Rough figures, taken from calculations and perturbed at random

| Compound | Symmetry | System | Functional | Result |
|---|---|---|---|---|
| wurtzite AlN | P63mc | C on N's site next to Ti on Al's site | approximate HSE06 | transition level below conduction band (+1/0) 5.07 eV |
| wurtzite GaN | - | nearest-neighbour pair of Mn substituting for Ga and interstitial H | approximate HSE06 | CBM-referenced depth of ε(+1/0) 2.03 eV |